Rough figures, taken from calculations and perturbed at random

* monoclinic HfO2 (P21/c), Si on Hf's site next to W on Hf's site: approximate HSE06 (+/0) CTL below the CBM 1.55 eV